crystal; symmetry; functional; elastic stiffness C11 [GPa]
Y2Ru5Ga9; I4/mmm; ML-r²SCAN; 267
GeTeSe; P1; ML-r2SCAN+rVV10; 40
Fe3In2S6; P3m1; ML-r2SCAN+rVV10; 92
Hf4Sn3Pt8C9; Pnnn; ML-r²SCAN; 327
BeSiAsP; Pmm2; ML-r²SCAN; 205
Ba2AuGa2; P-3c1; ML-r²SCAN; 53
Bi5Pd2Ge3Sb5O30; P312; ML-r2SCAN+rVV10; 257
YAgBi2; P4/nmm; ML-r²SCAN; 100
Ba4Mn2Te3S3; I41md; ML-r2SCAN+rVV10; 72
NPdPt6; P-62m; ML-r²SCAN; 320
Ba2NiTeO6; C2/m; ML-r2SCAN+U; 196
MgAgAuGa; F-43m; ML-r²SCAN; 106
Te6S3O20; Pm; ML-r²SCAN; 70
LiBe3Ag5Pd7; P4/mmm; ML-r²SCAN; 203
Mo2Mn6C3; P-3m1; ML-r²SCAN; 307
Sc2SeSi; P21/m; ML-r²SCAN; 162